Estimates from a network trained on simulations for known or invented materials

Calculations on Mg₂₁Al₆Zn₃Ni₂ (P1̄, #2) with ML-r2SCAN yield a dielectric loss factor ε″ at 633 nm wavelength of 26.0.
Calculations on Zr₃Sc₃C₂N₄ (P4₁32, #213) with ML-r2SCAN yield a dielectric loss factor ε″ at 633 nm wavelength of 5.4.
With ML-r2SCAN, we obtain for La₂Ni₄Zn₃Ag (Pmmm, #47) a dielectric loss factor ε″ at 633 nm wavelength of 19.6.
Calculations on Sr8Sn3OPo4 (R-3m) with ML-r2SCAN yield a dielectric loss factor ε″ at 633 nm wavelength of 6.6.
Calculations on ScGaSb₂ (Pnma, #62) with ML-r²SCAN+rVV10 yield a dielectric loss factor ε″ at 633 nm wavelength of 23.7.
With ML-r2SCAN, we obtain for Ca₂Zr₂Sc₈Ti₃Ni₄ (R3m, #160) a dielectric loss factor ε″ at 633 nm wavelength of 18.7.
With ML-r2SCAN, we obtain for ZrMn₅N₄ (C2/m, #12) a dielectric loss factor ε″ at 633 nm wavelength of 17.1.
With ML-r2SCAN, we obtain for AgScTe (P4/nmm, #129) a dielectric loss factor ε″ at 633 nm wavelength of 10.6.
With ML-r2SCAN, we obtain for Sr₂Cu₄InSi₃ (P4̄m2, #115) a dielectric loss factor ε″ at 633 nm wavelength of 11.6.
With ML-r2SCAN, we obtain for Hf3CB2 (P63/mmc) a dielectric loss factor ε″ at 633 nm wavelength of 16.3.
With ML-r2SCAN, we obtain for Zr₆Mn₆Al₆SiNi₃Pt₅ (P4̄m2, #115) a dielectric loss factor ε″ at 633 nm wavelength of 20.9.
With ML-r2SCAN, we obtain for BaPd₆Zn₂ (P4/mmm, #123) a dielectric loss factor ε″ at 633 nm wavelength of 18.5.
With ML-r2SCAN, we obtain for C15b YMgNi₄ a dielectric loss factor ε″ at 633 nm wavelength of 16.2.
With ML-r2SCAN, we obtain for Ta₁₂Fe₅Ni₅H₈ (P4/mcc, #124) a dielectric loss factor ε″ at 633 nm wavelength of 23.5.
With ML-r2SCAN, we obtain for Sc₂₂Al₂₇Ag₁₂Ir₁₁ (R3̄, #148) a dielectric loss factor ε″ at 633 nm wavelength of 19.6.
Calculations on Ca₃YTi₄N₈ (R3̄m, #166) with ML-r2SCAN yield a dielectric loss factor ε″ at 633 nm wavelength of 3.6.